Predictions of a model fitted to DFT for known or invented materials (not calculations)

crystal; symmetry; method; remark; result
CsLuO2; R-3m; ML-DFT-HSE06; -; static dielectric constant κ 17.6
ZnSeO4; Pnma; ML-HSE06 with spin-orbit coupling where it matters, over all directions; -; effective mass of electrons 0.41 m_e
Na(110) deposited on MgO(110); -; ML-r2SCAN+rVV10; this method failed a lab check; ideal work of separation (W_sep) 1.10 J m-2
F-43m AlAs(110) grown on P4/mbm Nb3Si2(100), coincidence cell 3; -; ML-r2SCAN+rVV10; this method failed a lab check; separation work 2.17 J m-2